Estimates from a network trained on simulations for materials that may not exist

With ML-r²SCAN+rVV10, we obtain for Tl2InTaS5 in I4/mmm (at 300 K) a lattice thermal diffusivity of 0.44 mm²/s. With ML-r²SCAN+rVV10, we obtain for Sr2AcInSe5 in Cmcm an elastic constant (C44) of 15.6 GPa. Calculations on a neutral carbon-site vacancy (V_{C}) in Ti3SnC in Cmcm (C-rich) with ML-r²SCAN yield a change of net moment of 0.01 μB. With ML-r²SCAN+U, we obtain for Co2Ti3Sn(PO4)6 in P1 a distance to the next valence band of its spin of 0.272 eV.